Values estimated by a neural network for possibly hypothetical materials:

Ba2La3Ga5 (Ibam), (010) surface; ML-r²SCAN; adsorption energy of CO by r2SCAN: -1.7 eV
La4Ga3 (I-43d), (211)-oriented surface; ML-r²SCAN; adsorption energy of CO by r2SCAN: -2.4 eV
Sc5SeS5 (C2/m), (001) surface; an ML model of the study of adsorption in HSE06 (starting from r2SCAN's structures); adsorption energy of H by HSE06: 0.1 eV
Zn3As2Pd14Pt (I4/mmm), (001)-oriented surface; ML-RPBE; adsorption energy of O by RPBE: 1.5 eV
Zn3Ge (P63/mmc), (0001) surface; ML-RPBE; adsorption energy of C by RPBE: 4.0 eV
BaCu9Ir4 (I4/mcm), (001)-oriented surface; an ML model of the study of adsorption in HSE06+D4 (starting from r2SCAN's structures); adsorption energy of F by HSE06+D4: -1.4 eV
Ti6AlMo3N6 (P1), (10-2)-oriented surface; ML-RPBE; adsorption energy of O by RPBE: -1.7 eV
SrMg9Ga3 (C2/m), (113)-oriented surface; an ML model of the study of adsorption in HSE06 (starting from r2SCAN+rVV10's structures); adsorption energy of S by HSE06: -2.2 eV
BaRh2B2N (I4/mmm), (102) surface; ML-BEEF-vdW, on RPBE's structures; adsorption energy of O by BEEF-vdW: -0.8 eV
TeW3Sb4 (Pm), (10-1)-oriented surface; an ML model of the study of adsorption in HSE06 (starting from r2SCAN's structures); adsorption energy of H by HSE06: -0.6 eV
Pd2Ga (Pnma), (001)-oriented surface; ML-RPBE; adsorption energy of N by RPBE: 1.5 eV
MgNi2GaN (P-3m1), (0001)-oriented surface; ML-RPBE; adsorption energy of N by RPBE: 0.3 eV